Rough figures, taken from calculations and perturbed at random.

The approximate r2SCAN meta-GGA result for the metastable transition level ε(−1/−2) measured from the VBM of V(In)–Cd(In) in InP (indium phosphide) (remark: Cd_In–v_In can rearrange into a lower defect) is about 0.75 eV.
Our approximate r2SCAN meta-GGA estimate of the E_seg at the most stable site for the Y impurity in Ta at T = 400 K is about -1.34 eV.
The approximate HSE06 hybrid DFT association energy (neutral pair from neutral constituents, positive means attraction) for H(i)–V(Si) in zircon-type ZrSiO4 (remark: the host may rearrange around v_Si–H_i(0); v_Si(0) can rearrange into a lower defect; the host may rearrange around v_Si(0); v_Si can rearrange into a lower defect) is about 5.7 eV.
Q: What is the approximate r²SCAN+rVV10 with HSE06 band edges band offset VBM(Mo0.75W0.25Se2) − VBM(PtS2) for the 2D heterostructure PtS2/Mo0.75W0.25Se2 (remark: this method failed a lab check: barrier for holes)? A: about 1.42 eV.
The E_seg at the most stable site for the Au impurity in Mo at T = 750 K, according to approximate r2SCAN meta-GGA, is about -1.42 eV.
Q: What is the approximate HSE06 + spin-orbit coupling change in electron Schottky barrier height for sample 6 of the Si0.5Ge0.5/amorphous Ti0.50(Si,Ge)0.50 junction with P in place of Si at site 3 of plane 1 (adjacent to 4 Ti and 2 Si)? A: about -0.14 eV.
Going by approximate HSE06 hybrid DFT, the association energy (neutral pair from neutral constituents, positive means attraction) for C on Si's site next to F on O's site in alpha-quartz SiO2 (P3221) (remark: the host may rearrange around F_O(0)) should be 2.42 eV.
Entry for Sn(Hf)–Lu(Hf) in monoclinic hafnium oxide (P2_1/c): approximate PBE0 transition level ε(+1/0) measured from the VBM = 0.31 eV.
For the E_mig along [0 1 0] for C(i) diffusion in bixbyite yttrium oxide (doubly negative), the approximate r2SCAN meta-GGA value is about 1.34 eV.
Property: band offset CBM(PtSeS) − CBM(SnS); system: PtSeS on SnS; approximate r²SCAN+rVV10 with HSE06 band edges value: about -0.5 eV.
